Estimates for ideal, clean interfaces

Calculations on Cr5B3(001) [I4/mcm] deposited on K(111) [Im-3m] with ML-r2SCAN+rVV10 yield a work per unit area to separate the interface into two free surfaces of 1.5 J/m2.
With ML-r2SCAN+rVV10, we obtain for Cu3Au(111)/ZnWO4(010) (wolframite structure) (remark: this method failed a lab check: a work of adhesion's change between two substrates) a reversible work per unit area to separate the interface into two free surfaces of 0.8 J/m2.
With ML-r2SCAN+rVV10, we obtain for Sr(111)/MoB2(01−12) (rhombohedral MoB2 structure) (remark: this method has passed no lab check, and failed one on pairs that react) a reversible work per unit area to separate the interface into two free surfaces of 2.4 J/m2.
Calculations on Na(110) on TiSi-ended Ti5Si3(0001) (Mn5Si3 structure) with ML-r2SCAN+rVV10 (remark: this method has passed no lab check, and failed one on pairs that react) yield a reversible work per unit area to separate the interface into two free surfaces of 1.2 J/m2.
Calculations on Pm-3m SmRh(111) on Pnma Ni2Si(101) with ML-r2SCAN+rVV10 yield a work per unit area to separate the interface into two free surfaces of 3.5 J/m2.
With ML-r2SCAN+rVV10, we obtain for Tc(10-10) [P63/mmc] deposited on W2C(010) [Pbcn] a work per unit area to separate the interface into two free surfaces of 5.4 J/m2.
With ML-r2SCAN+rVV10, we obtain for P63/mmc Hf(0001) on Fd-3m NdMg2(111) a work per unit area to separate the interface into two free surfaces of 2.7 J/m2.
Calculations on Mo3Ge(100) [Pm-3n] deposited on W2C(111) [Pbcn] with ML-r2SCAN+rVV10 yield a work per unit area to separate the interface into two free surfaces of 5 J/m2.
With ML-r2SCAN+rVV10, we obtain for Mg(0001)/B-terminated HfB2(0001) (aluminium diboride structure) (remark: this method has passed no lab check, and failed one on pairs that react) a reversible work per unit area to separate the interface into two free surfaces of 3.7 J/m2.
With ML-r2SCAN+rVV10, we obtain for SrIn2O4(101) [Pnma] deposited on GaN(10-10) [P63mc] a work per unit area to separate the interface into two free surfaces of 1.6 J/m2.
Calculations on Be(0001) [P63/mmc] deposited on Ca(100) [Fm-3m] with ML-r2SCAN+rVV10 yield a work per unit area to separate the interface into two free surfaces of 2 J/m2.
With ML-r2SCAN+rVV10, we obtain for Ag(111)/Sb2O3(100) (valentinite structure) (remark: this method failed a lab check: a work of adhesion's change between two substrates) a reversible work per unit area to separate the interface into two free surfaces of 0.3 J/m2.
Calculations on Pm-3m NdCd(100) on Pm-3m YZn(110) with ML-r2SCAN+rVV10 yield a work per unit area to separate the interface into two free surfaces of 2 J/m2.
Calculations on CoAl(110) on CaWO4(112) (scheelite structure) with ML-r2SCAN+rVV10 (remark: this method failed a lab check: a work of adhesion's change between two substrates) yield a reversible work per unit area to separate the interface into two free surfaces of 0.8 J/m2.
With ML-r2SCAN+rVV10, we obtain for TiRu(111) [Pm-3m] deposited on Ti6O(0001) [P-31c] a work per unit area to separate the interface into two free surfaces of 5 J/m2.
With ML-r2SCAN+rVV10, we obtain for Fm-3m Ir(111) on P63/mmc Hf3Al3C5(0001) a work per unit area to separate the interface into two free surfaces of 4.6 J/m2.